{"formula": "Ta4Cr8Ga3Ni2Te24", "sg": "F-43m", "xc": "ML-DFT (r2SCAN)", "mean phonon frequency [cm-1]": 138}
{"formula": "ScB4H30C17N5", "sg": "P-1", "xc": "ML-r²SCAN+rVV10", "predicted direct gap E_g^dir [eV]": 3.32}
{"formula": "Hf3GeO8", "sg": "I-42m, No. 121", "xc": "ML-DFT (r2SCAN)", "m_h* along c [m_0]": 2.84}
{"formula": "Y4Rh2Ga5", "sg": "P4/mmm, No. 123", "xc": "ML-DFT (r2SCAN)", "minimum principal-axis bare plasma energy ħω_p,min [eV]": 3.00}